# Output of a DFT surrogate for known or invented materials (not simulated directly)

When Al substituting for Zn (Al$_{\mathrm{Zn}}$) in Cs$_{3}$ZnH$_{5}$ (I4/mcm, tetragonal) is calculated with ML-DD-RSH-CAM (remark: further charges may be stable), the (0/+1) thermodynamic transition level above the valence band edge is 4.19 eV. We ran ML-DD-RSH-CAM on a missing O atom (v$_{\mathrm{O}}$) in BaLaON (P3m1, trigonal) (remark: further charges may be stable) and found that its (0/+1) thermodynamic transition level above the valence band edge is 2.36 eV.